Output of a DFT surrogate for real and hypothetical materials.

| crystal | space group | theory | cohesion energy [eV per atom] |
|---|---|---|---|
| NTi3 | P63/mmc | ML-r2SCAN meta-GGA | 5.74 |
| AsNbTa2 | Cmcm | ML-r2SCAN meta-GGA | 6.73 |
| Ba2Fe2Li6O11Rb6 | C2/m | ML-r²SCAN+rVV10 | 4.10 |
| O7W2Zr | P-1 | ML-r²SCAN+rVV10 | 6.99 |
| Cu2SSeSnTe | R3 | ML-r2SCAN meta-GGA | 3.39 |
| AgIn5Se8 | P-42m | ML-r²SCAN+rVV10 | 3.34 |
| Ca2Zn6In | Cmc21 | ML-r2SCAN meta-GGA | 1.95 |
| Bi3O8SrV | Cmcm | ML-r2SCAN meta-GGA | 4.77 |
| FePtTaTi | F-43m | ML-r2SCAN meta-GGA | 6.22 |
| OsTa3 | Pm-3n | ML-r2SCAN meta-GGA | 7.95 |
| Au7CsK2 | Amm2 | ML-r2SCAN meta-GGA | 2.91 |
| As4CdGaO3S3 | Cmmm | ML-r²SCAN+rVV10 | 3.58 |
| TbY | Cmcm | ML-r2SCAN meta-GGA | 4.23 |
| Hf2MnIn | P4/mmm | ML-r2SCAN meta-GGA | 4.73 |
| N12Ta11 | R-3m | ML-r2SCAN meta-GGA | 7.50 |
| Cr3Cu2IrS8 | P4332 | ML-r2SCAN meta-GGA | 4.28 |
| AlGa6Mg2 | C2/m | ML-r2SCAN meta-GGA | 2.67 |
| MoPdZr2 | P4/mmm | ML-r²SCAN+rVV10 | 5.96 |
| Pr4AlSbTe2 | P4/mmm | ML-r2SCAN meta-GGA | 4.70 |
| K2Sn(SeO4)2 | R-3m | ML-r2SCAN meta-GGA | 3.81 |
| RbPd5AlS2 | P4/mmm | ML-r2SCAN meta-GGA | 4.08 |
| B6Mn2NbTa2 | Cmmm | ML-r2SCAN meta-GGA | 6.72 |
| GeHf4O2 | Cmcm | ML-r2SCAN meta-GGA | 6.82 |
| ordered ZnSi0.125Ge0.875Ag2Te4 | I-42m | ML-r2SCAN meta-GGA | 2.75 |
| Au2FeGa | Pbam | ML-r2SCAN meta-GGA | 3.58 |
| CaPa3 | Cmcm | ML-r2SCAN meta-GGA | 5.04 |
| MgBi2Te4 | R3m | ML-r2SCAN meta-GGA | 2.68 |
| ordered Rb1.5Na0.5PtO3 | C2/m | ML-r2SCAN meta-GGA | 3.82 |
| Cl3Rb2Tl | Immm | ML-r²SCAN+rVV10 | 3.24 |
| P5S8 | R-3m | ML-r²SCAN+rVV10 | 3.36 |
| C5Ta4 | P4/mmm | ML-r2SCAN meta-GGA | 7.95 |
| BiFe5O4 | P21/c | ML-r2SCAN meta-GGA | 4.63 |